Rough figures, taken from calculations and perturbed at random

With approximate HSE06, we obtain for the Nb_Hf-O_i pair in monoclinic HfO2 (remark: the host may rearrange around Nb_Hf–O_i(-3)) a position of the -2/-3 level above the VBM of 4.66 eV.

Calculations on Ca on Zr's site next to Ge on Zr's site in monoclinic ZrO2 with approximate HSE06 yield a thermodynamic -2/-4 level above the valence band of 3.89 eV.

Calculations on a complex of Ga substituting for Hf and a W atom occupying a Hf site in HfZrO4 (Pc) (an ordered alloy) with approximate HSE06 (remark: some electrons of Ga_Hf–W_Hf(-4) may be the host's own; a level of Ga_Hf–W_Hf may be missing) yield a -2/-4 thermodynamic level (from VBM) of 5.65 eV.

With approximate HSE06, we obtain for a complex of N at an O site and a Mg vacancy in rock-salt MgO (remark: N_O–v_Mg can rearrange into a lower defect) a thermodynamic +1/-1 level above the valence band of 1.34 eV.